Machine-learning estimates, not calculations

{"compound": "Sm(0001)/Pt6Si5(001)", "method": "ML-estimated r2SCAN+rVV10", "work of separation W_sep [J m-2]": 3.8}
{"compound": "Ti(10-10)/CrO2(110)", "method": "ML-estimated r2SCAN+rVV10", "work of separation W_sep [J m-2]": 6.1}
{"compound": "PdGa(110)/Pt(100)", "method": "ML-estimated r2SCAN+rVV10", "work of separation W_sep [J m-2]": 4.4}
{"compound": "Cu3Au(111)/Ti(0001)", "method": "ML-estimated r2SCAN+rVV10", "work of separation W_sep [J m-2]": 4}
{"compound": "R-3 ScCl3(0001) on P-3m1 MgI2(0001)", "method": "ML-estimated r2SCAN+rVV10", "work of separation W_sep [J m-2]": 0.2}
{"compound": "SrZnO2(001)/GaAs(100)", "method": "ML-estimated r2SCAN+rVV10", "work of separation W_sep [J m-2]": 1.3}
{"compound": "P21/c Pd7Se2(001) on I4mm BaSrTi2O6(110) [perovskite (100)]", "method": "ML-estimated r2SCAN+rVV10", "remark": "this method failed a lab check: work of separation", "work of separation W_sep [J m-2]": 1.2}
{"compound": "CrN(100)/MgSiAs2(101)", "method": "ML-estimated r2SCAN+rVV10", "work of separation W_sep [J m-2]": 1}
{"compound": "Al(100)/CaMoO4(001)", "method": "ML-estimated r2SCAN+rVV10", "remark": "this method failed a lab check: work of separation", "work of separation W_sep [J m-2]": 0.8}
{"compound": "Ir(111)/ScAl3(111)", "method": "ML-estimated r2SCAN+rVV10", "work of separation W_sep [J m-2]": 5}
{"compound": "Nb(110) coating on MoC(10−10)", "method": "ML-estimated r2SCAN+rVV10", "remark": "this method has passed no lab check, and failed one on pairs that react", "work of separation W_sep [J m-2]": 6}
{"compound": "TaN(10-10) (P-62m)/Zr2Si(101)", "method": "ML-estimated r2SCAN+rVV10", "work of separation W_sep [J m-2]": 4}